{"compound": "O11 Sr3 Te4", "space_group": "P1̄", "method": "ML-r2SCAN+rVV10", "predicted band gap E_g [eV]": 3.66}
{"compound": "Al1 F6 Sr1", "space_group": "Fm3̄m", "method": "ML-r2SCAN", "predicted band gap E_g [eV]": 0.00}
{"compound": "Be1 Bi18 C1 In4 Zr30", "space_group": "P3̄1m", "method": "ML-r2SCAN", "predicted band gap E_g [eV]": 0.00}
{"compound": "Ba1 Cs2 O7 U2", "space_group": "I4/mmm", "method": "ML-r2SCAN+U", "predicted band gap E_g [eV]": 2.46}
{"compound": "S1 Zn2", "space_group": "P3̄m1", "method": "ML-r2SCAN+rVV10", "predicted band gap E_g [eV]": 0.00}
{"compound": "Au2 La5 Zn1", "space_group": "I4/mcm", "method": "ML-r2SCAN", "predicted band gap E_g [eV]": 0.00}
{"compound": "As1 H1 Ti2", "space_group": "Cmcm", "method": "ML-r2SCAN", "predicted band gap E_g [eV]": 0.00}
{"compound": "filled skutterudite PrOs₄As₁₂", "method": "ML-r2SCAN", "remark": "4f levels left out", "predicted band gap E_g [eV]": 0.00}